Neural-network predictions for materials that may not exist (not first-principles results).

Calculations on Ba4TiAu (space group C222) with ML-r²SCAN yield an E_f of -0.15 eV atom⁻¹.
Calculations on La₆Si₃V (space group P2₁/m) with ML-r²SCAN yield an E_f of -0.46 eV atom⁻¹.
Calculations on a (21-30)-oriented surface of BaIr₂PbSe₂ (space group P-62m) with ML-r2SCAN+rVV10 yield an E_vac − EF of 3.64 eV.
Calculations on Pt4CuZnAl2 (space group R-3m) with ML-r²SCAN yield an estimated electronic band gap of 0.00 eV.
Calculations on silicon yttrium titanium oxynitride glass (Y/(Si+Y+Ti) = 0.43, Ti/(Si+Y+Ti) = 0.09, N/(N+O) = 0.37) with an ML model of a learned potential yield a volumetric mass density of 4.02 g/cm3.
Calculations on InGaAs₂(100) [P-4m2] [zincblende (110)] with a SrY₂O₄(001) [Pnma] overlayer with ML-r2SCAN+rVV10 (remark: this method failed a lab check) yield a W_sep of 0.80 J/m2.
With ML-r²SCAN, we obtain for DySbSn (space group P6₃/mmc) an E_f of -0.69 eV atom⁻¹.
Calculations on the NiSi/In₂AsP(001) metal-semiconductor junction with ML-r²SCAN yield an interface energy of 1.21 J/m2.
Calculations on Hf₀.₉₂Pb₀.₀₈O₁.₉₂ glass with ML-r2SCAN+rVV10 (remark: a learned potential made the glass) yield a volumetric mass density of 9.41 g/cm3.
Calculations on an amorphous SiO₂/HfO₂ stack with an oxide layer whose cations are 75% titanium and 25% holmium with ML-r²SCAN (remark: a learned potential made the glass; this method failed a lab check; the HfO2 is largely crystalline) yield a ΔVth of -0.111 V.
Calculations on CsCd₄As₃ (space group P4/mmm) with ML-r²SCAN yield a static dielectric constant κ of 24.1.
With ML-r2SCAN+rVV10 with HSE06 band edges, we obtain for B₆P(01-12) [R-3m] on a TiO₂(100) [P4₂/mnm] substrate an Ev(film) - Ev(substrate) of 1.47 eV.
Calculations on the (01-15) surface of La3S2F2 (space group R-3m) with ML-GGA-PBEsol yield an E_vac − EF of 2.32 eV.
Calculations on the La₀.₅Y₀.₅Sc₀.₇₅Lu₀.₂₅O₃–SrSnO₃ heterointerface on PrScO₃(001) with an ML model of a dielectric-dependent hybrid with spin–orbit coupling (remark: this method failed a lab check) yield an Ev(first layer) - Ev(second layer) of 0.93 eV.
Calculations on Ga₀.₄₇Al₀.₄₃Ti₀.₁O₁.₅₅ glass with an ML model of a learned potential yield a volumetric mass density of 3.74 g/cm3.
Calculations on Ca4Sc3S8 (space group I4/mmm) with ML-GGA-PBEsol yield an E_f of -2.09 eV atom⁻¹.
With ML-r²SCAN, we obtain for AcPtHf (space group Pnma) an estimated electronic band gap of 0.00 eV.
Calculations on a palladium-on-sodium substitution (Pd(Na)) in Na₂CdSiS₄ (space group I-42m) with an ML model of the study of a defect (r2SCAN, against HSE06's band edges) (remark: further charges may be stable) yield a formation energy of the defect with the Fermi level at mid-gap, under growth conditions that favour it of 1.04 eV.
With ML-r2SCAN, quasi-harmonic to first order, we obtain for I3ClO6 (space group C2/m) a mean linear thermal expansion coefficient at 300 K from r2SCAN of 25.5 10⁻⁶/K.
With ML-r²SCAN, we obtain for Hf3Zr3Ti2Tc2Ni2 (space group R3m) a room-temperature resistivity of 70 μΩ·cm.
Calculations on the (001) surface of Cs4Hg3ZnGa2Al2Te12 (space group C2/c) with ML-r²SCAN yield an E_vac − E_VBM of 4.47 eV.
With ML-r2SCAN with HSE06 band edges, we obtain for a carbon-on-nitrogen antisite defect (C(N)) in C₁₃H₁₆N₂O₂ (space group Cc) (under the most favorable growth conditions for the defect) (remark: further charges may be stable) a defect formation energy at mid-gap of 1.51 eV.
With ML-r2SCAN+rVV10, we obtain for the (10-14) surface of CsSbTe2 (space group R-3m) a surface energy γ of 0.24 J/m2.
Calculations on Rh₂Se₃ (space group Cc) with ML-r2SCAN+rVV10 yield an estimated electronic band gap of 0.00 eV.
With ML-r²SCAN, we obtain for NaBiCd₂F₈ (space group I4/mmm) an estimated electronic band gap of 4.58 eV.
With ML-r2SCAN+rVV10 with HSE06 band edges, we obtain for Ba₂PCl(10-14) [R-3m] on a CaGeN₂(001) [I-42d] substrate an Ev(film) - Ev(substrate) of 0.74 eV.
With ML-r2SCAN+rVV10 with HSE06 band edges, we obtain for 1L-antimonene on a Sc(0001) electrode (remark: this method failed a lab check) an electron injection barrier of 1.05 eV.
With ML-r2SCAN+rVV10, we obtain for a (2-1-12)-oriented surface of Sc₇Hf₂C₆ (space group P-31m) a surface energy γ of 1.57 J/m2.
With ML-r²SCAN, we obtain for Cu₂TiSe₃ (space group C2/m) an electron effective mass of 1.28 m₀.
Calculations on the (20-1) surface of La2NiTiO6 (space group P21/c) with ML-r²SCAN yield an E_vac − E_VBM of 5.18 eV.
Calculations on BaMnNiSn2As7 (space group P3m1) with ML-r²SCAN yield an estimated electronic band gap of 0.00 eV.
With ML-r²SCAN, we obtain for the crystalline Hf₃AlC₄–a-ZrO₂ interface (remark: a learned potential made the glass; this method failed a lab check) a Φm,eff of 3.69 eV.